Surrogate-model predictions

polar orthorhombic hafnium oxide [No. 29], pair made of a magnesium-for-hafnium substitution and an oxygen interstitial / ML-predicted HSE06 / pairing energy for (Mg_Hf-O_i)⁰ from Mg_Hf⁰ + O_i⁰ (energy cost of separating the pair): 1.59 eV